Properties predicted by machine learning for known or invented materials (not calculations):

monoclinic Zn₃SrMg₄F₁₆ [No. 8] by ML-DFT (r2SCAN) -> clamped-ion polarisability 18.6 Å³ per formula unit
rhombohedral Ca₃Sc(BO₃)₃ [No. 148] by ML-DFT (r2SCAN) -> clamped-ion polarisability 17.9 Å³ per formula unit
monoclinic PdH₂Mo₄O₁₄ [No. 14] by ML-hybrid DFT (HSE06) -> clamped-ion polarisability 34.4 Å³ per formula unit
tetragonal Zn₃NiC₈O₁₆ [No. 115] by ML-r2SCAN+U and HSE06 -> clamped-ion polarisability 26.7 Å³ per formula unit
triclinic PuV₃O₁₀ [No. 2] by ML-r2SCAN+U and PBEsol+U -> clamped-ion polarisability 28.8 Å³ per formula unit
tetragonal LaLiOS [No. 129] by ML-hybrid DFT (HSE06) -> clamped-ion polarisability 8.7 Å³ per formula unit
monoclinic La₂CuTiO₆ [No. 12] by ML-PBEsol+U -> clamped-ion polarisability 18.9 Å³ per formula unit
orthorhombic Hf(SeO₄)₂ [No. 62] by ML-DFT (r2SCAN) -> clamped-ion polarisability 15.3 Å³ per formula unit
rhombohedral Hg₂BiTaO₆ [No. 148] by ML-hybrid DFT (HSE06) -> clamped-ion polarisability 21.2 Å³ per formula unit
rhombohedral B(HCO₂)₃ [No. 160] by ML-DFT (r2SCAN) -> clamped-ion polarisability 10.1 Å³ per formula unit
triclinic BiCuW₂O₈ [No. 2] by ML-hybrid DFT (HSE06) -> clamped-ion polarisability 22.0 Å³ per formula unit
Zn2SeS [P21/m] by ML-hybrid DFT (HSE06) -> clamped-ion polarisability 12.1 Å³ per formula unit
FrBi(SeO4)2 [R-3] by ML-DFT (r2SCAN) -> clamped-ion polarisability 21.9 Å³ per formula unit
orthorhombic C₅H₈FNO₂ [No. 19] by ML-hybrid DFT (HSE06) -> clamped-ion polarisability 10.1 Å³ per formula unit
orthorhombic Ba₂VSe₄ [No. 22] by ML-r2SCAN+U+rVV10 and HSE06 -> clamped-ion polarisability 32.7 Å³ per formula unit
monoclinic Ca₂Ru₃O₈ [No. 12] by ML-hybrid DFT (HSE06) -> clamped-ion polarisability 23.8 Å³ per formula unit